# Machine-learning estimates (not calculations)

[ML-r2SCAN+rVV10] half-Heusler TmPdBi: mean phonon frequency = 108 cm⁻¹